These calculated values have been blurred a little, so none is exact

HfO2 [Pca21], nearest-neighbor pair of Ti substituting for Hf and a N atom occupying an O site; approximate HSE06; binding energy of the pair in charge state -3: -0.48 eV